These calculated values have been blurred a little, so none is exact.

The approximate HSE complex binding energy for neutral defects (> 0 is attractive) for a pair made of a zinc interstitial and a nitrogen dopant on an oxygen site in B4 zinc(II) oxide is 3.06 eV.
The approximate HSE functional places the complex binding energy for neutral defects (> 0 is attractive) for B on Si's site next to Si on N's site in β-Si3N4 (P63/m) (remark: B_Si–Si_N(0) can rearrange into a lower defect; B_Si–Si_N can rearrange into a lower defect) at 4.7 eV.
The approximate HSE complex binding energy for neutral defects (> 0 is attractive) for Cd on Ga's site next to Cd on Ga's site in wurtzite GaN (P63mc) is 0.1 eV.
Turning to Na on Cu's site next to Na on Cu's site in Cu2O (Pn-3m), the approximate HSE complex binding energy for neutral defects (> 0 is attractive) amounts to 0.38 eV.
